| Crystal | Symmetry | Method | Plasma energy ħω_p [eV] |
|---|---|---|---|
| Zn3Pt | I4/mmm | ML-r²SCAN | 7.10 |
| Mg4RhPdAs2 | P-6m2 | ML-r²SCAN | 4.36 |
| ZrAl9FeCu9 | P3 | ML-r²SCAN | 3.02 |
| Hf2CoGe2 | C2/m | ML-r²SCAN | 2.17 |
| Ca3PdAu | P21/c | ML-r²SCAN | 2.57 |
| Ba2PtIr3Co4 | P-4m2 | ML-r²SCAN | 2.58 |
| LaNiCu2 | Pmmn | ML-r²SCAN | 3.79 |
| Ti4Al2Ga3Sb3Au10 | I-4m2 | ML-r²SCAN | 2.59 |
| Y11ScIn9B2Rh7 | P63/mmc | ML-r²SCAN | 1.92 |
| Zr16AlCu14Si2Mo7 | Cm | ML-r²SCAN | 1.94 |
| Cr2In4Ni6BiPd5 | Immm | ML-r²SCAN | 2.82 |
| Y4GeSiC | Cmcm | ML-r²SCAN | 1.18 |